# Learned estimates of DFT results for possibly hypothetical materials (not first-principles results)

When the amorphous Al2O3–crystalline TaTi interface is calculated with ML-r²SCAN (remark: a learned potential made the glass), the work of adhesion W_ad for rigid separation is 3.86 J m-2.